These calculated values have been blurred a little, so none is exact

When Si on Hf's site next to interstitial Cu in monoclinic HfO2 (P21/c) is calculated with approximate HSE06, the binding energy (positive if they attract) (between neutral defects) is 1.95 eV.